Estimates, from a fitted model

# ML-estimated elastic constant c44 [GPa]; ML-estimated bulk modulus K [GPa]; ML-estimated θ_D [K]; ML-estimated volume per atom [Å³]
NbP2 is 130 181 601 15.59
TbSe12 (Fm-3m) is 9 21.6 167 27.3
NbSi (I41md) is 110 197 530 15.39
Al12Lu is 44 79 428 17.72
Nb0.61Pb0.39 is 39 122 225 20.1
AuP is 16 62 185 20.2
Cu0.98Au0.02 is 75 142 336 11.88
PbS2 is 30 56 206 23.6
Sc3Au is 21 80 236 21.7
Cu0.97Au0.03 is 75 143 333 11.94
Ag3Ni is 58 120 253 15.47
W2S is 52 170 276 15.97
Co0.48S1.52 is 69 90 474 15.60
La4.75Ce0.25Si3 is 29 53 225 28.8
SnAl4C4 is 90 151 622 12.56
ZrNi4In0.98Tl0.02 is 80 169 355 13.69
K0.98Na0.02I is 3.7 12.2 129 43.8
TbTiBC is 74 139 509 13.61
RuSi0.6Ge0.4 (P213) is 120 197 445 13.41
PtMnO4 is 110 226 486 10.19
Se3Rh2 is 70 119 302 17.83
CsNaBr2 is 5.9 15.9 154 35.4
InAu (Fm-3m) is 29 80 150 21.0
SbBr5 (P63/mmc) is 4.6 7.6 106 36.9